Estimates, from a fitted model

Columns: ML-estimated total thermal conductivity [W/(m K)]; ML-estimated volume per atom V₀ [Å³]
Ca1.008Mg0.492Cd0.492Fe0.005Mn0.003C2O6 | 3.4 11.14
BaAl2GeS6 | 1.0 23.3
ScSbRh (F-43m) | 11 19.16
DySe (dysprosium monoselenide) | 21 23.2
As2FeS4 | 2.1 20.5
KBiP4S12 | 1.0 24.5
Ba5Sn2As6 (barium tin arsenide) | 1.0 32.5
Ir0.8Ti0.2 | 47 14.36
CaNdPbS3F | 1.1 22.5
FeTa3Se6 (iron tantalum selenide) | 2.0 19.79
FeCuOCl2 (Cmcm) | 2.4 17.60
ErMgGeAs3 | 2.3 23.2
Fe2CuSiNi2O7 | 3.2 10.37
Si3P4Pt | 10 17.46
LuBr3 (lutetium bromide) (R-3) | 1.5 33.0
Cd2Si (cadmium silicide) (Fm-3m) | 10 21.9
MnTaS3 (R-3) | 4.6 18.39
Zr1.12Ir0.392Pt0.588Sb0.9 (zirconium iridium platinum antimonide) | 4.4 20.7
Hg0.64Zn0.36Te | 1.0 31.4
TbScP | 10 22.0
ClOSbSe | 1.3 23.4
CsGdTe2 (cesium gadolinium telluride) | 1.1 39.6
Pr2NiTeO3 | 2.3 17.06
CuPS2 (R3m) | 1.9 18.59
CeAs2Cu (Pbcm) | 5.7 20.1
intermetallic LuAlCo | 14 17.22
Zr2Sc3Ag3Se8S2 | 0.9 22.5
In2NiSe4 (indium nickel selenide) | 2.4 24.7
K0.06Rb0.94YSe2O6 | 1.5 17.40
Cu3NbS3.5Se0.5 | 2.8 20.4
K2NbLiSe4 | 0.9 29.7
Ge(PbSe2)2 (P2_1/c) | 0.50 28.0